Properties predicted by machine learning for possibly hypothetical materials (not calculations)

[ML-r2SCAN+rVV10 with HSE06 band edges] Pnma tin monosulfide (100) on Pmc2₁ InGaN₂(010) [wurtzite (10-10)]: VBO (film relative to the substrate) = 1.08 eV
[ML-r2SCAN+rVV10] amorphous Zn49In27Sn24 oxide (remark: a learned potential made the glass): tensile modulus = 108 GPa
[an ML model of a dielectric-dependent hybrid + spin-orbit coupling] interface of lead zirconate with Ba₀.₅Sr₀.₅HfO₃, strained to Sr₀.₅Pb₀.₅SnO₃ (001) (remark: this method failed a lab check): CBO (second layer relative to the first layer) = 1.38 eV
[ML-r2SCAN+rVV10] amorphous Ti73Ba27 oxynitride with 23% N (remark: a learned potential made the glass): formation energy E_f = -2.95 eV/atom
[ML-DFT-r2SCAN] intermetallic SrZn₉Al₄ (I4/mcm): plasma energy ħω_p = 4.21 eV
[ML-DFT-r2SCAN] SnGdK₂ICl₆(101) slab (Pnma): valence band maximum below the vacuum level = 5.91 eV
[ML-DFT-HSE06] Na2AuSb (Cmcm), Ca on Na's site (remark: further charges may be stable): E(+/0) - E_VBM = 0.68 eV
[ML-DFT-HSE06] iron selenide (FeSe₂) (Pnnm), (201) surface plane, from the bulk band edges: valence band maximum below the vacuum level = 5.42 eV
[ML-r2SCAN+rVV10 with HSE06 band edges] P3̄m1 hafnium disulfide (0001) on R3̄c indium fluoride (101̄4): VBO (film relative to the substrate) = 4.10 eV
[an ML model of a dielectric-dependent hybrid + spin-orbit coupling] interface of bismuth scandate with CaZr₀.₇₅Ti₀.₂₅O₃, strained to KTa₀.₇₅Nb₀.₂₅O₃ (001) (remark: this method failed a lab check): VBO (first layer relative to the second layer) = 1.15 eV
[ML-r2SCAN+rVV10] P-3m1 SrMg2Bi2(0001) on R-3c Ga2O3(0001) (remark: this method failed a lab check): work of separation = 1.98 J m-2
[ML-r2SCAN+rVV10] I41/amd Sn(100) on P213 RhSi(100) (remark: this method failed a lab check): work of separation = 1.67 J m-2
[ML-r2SCAN with HSE06 band edges] magnesium titanium oxide (MgTiO₃) (R3c), F_O center, in the growth regime where the defect forms most readily (remark: further charges may be stable): ΔHf (EF = E_VBM + Eg/2) = -0.99 eV
[ML-r2SCAN+rVV10] NiBa₂SbN (P4/mmm): formation enthalpy = -0.81 eV/atom
[ML-r2SCAN with HSE06 band edges] Sr3CaO4 (Cmmm), interstitial Co, in the growth that favours it most (remark: further charges may be stable): ΔHf (EF = E_VBM + Eg/2) = 3.13 eV
[ML-DFT-r2SCAN] amorphous Si-Al-O-N (cation ratio Si:Al = 63:37, N/(N+O) = 0.35) (remark: a learned potential made the glass): energy of formation = -2.25 eV/atom
[ML-r2SCANh] indium titanium sulfide (In₂Ti₂S₇) (C2/m): high-frequency relative permittivity = 8.0
[ML-r2SCAN+rVV10] intermetallic K₂Sr₃Ag₁₈ (R3̄m): formation enthalpy = -0.09 eV/atom
[ML-r2SCAN with HSE06's shift] amorphous Si-K-O-N (cation ratio Si:K = 91:9, N/(N+O) = 0.56) (remark: a learned potential made the glass; this method failed a lab check): predicted band gap energy by the Tauc method = 4.92 eV
[ML-DFT-r2SCAN] ZrNa₂Si₃O₉ (P6₃/m): K0 = 72 GPa
[ML-DFT-HSE06] CaSb₂O₆ (P3̄1m), Eu_Ca center (remark: further charges may be stable): E(+/0) - E_VBM = 3.09 eV
[ML-DFT-r2SCAN] Cr4Fe3CoPd12Rh4 (R3m), Fe and Pd on each other's sites, charge: 0: defect formation energy E_form of a closely spaced antisite pair = -0.12 eV
[ML-r2SCAN+rVV10] cesium actinium scandium telluride (Cs₃AcSc₂Te₆) (C2/m): me* = 0.68 m0
[ML-r2SCAN+rVV10] cesium lead mercury chloride (Cs₄PbHg₃Cl₁₂) (Im3̄m): hole mass = 0.54 m0